# ML estimates for materials that may not exist (not simulated directly)

ML-r²SCAN with HSE06 band edges predicts that antisite vanadium on the La sublattice in LaVO4 (space group I4_1/a) (remark: further charges may be stable) has a transition level above valence band (+1/0) of 2.4 eV.
ML-HSE gives ordered Hg0.5Zn0.5Br2 (space group I-4) a predicted band gap of 3.2 eV.
ML-r²SCAN gives Li7O3 (space group P-3m1) an energy of formation of -1.7 eV/atom.
ML-r²SCAN+rVV10 with HSE06 band edges gives a Fm-3m Al (100)/F-43m TiCoSb (110) Schottky contact (remark: this method failed a lab check) an electron barrier of 0.4 eV.